Estimates, from a fitted model

# ML-estimated index of refraction; ML-estimated Vickers hardness H_V [HV]; ML-estimated volume per atom [Å³ per atom]
TcI₄, 3.05 90 36.9
Nb₀.₅₆Ta₀.₄₄BO₄, 2.24 2100 8.93
MgPrBrO₂, 2.00 410 16.57
C₀.₆B₀.₄ [Fd3̄m, #227], 2.28 3500 7.25
Sr₃In₂N₄, 2.58 633 17.62
Tb₁₀Bi₂Br₁₅, 2.53 180 31.1
F₆H₈N₂Pt, 1.53 120 8.85
H₈RuN₂F₆, 1.52 190 8.62
LuS0.9O0.1F, 2.18 561 16.87
CoK₄Br₂O₂ [Immm, #71], 1.62 110 26.4
CaH₄Al₂NF₉, 1.41 340 9.84
SnBiF₇, 1.59 200 14.95
Na₂TeO₆H₄, 1.57 140 10.55
NbSm₃O₇, 2.12 800 13.92
BaH₁₂Br₂O₆ [P321, #150], 1.57 74 11.94
LiAlH₂CO₅, 1.54 330 9.32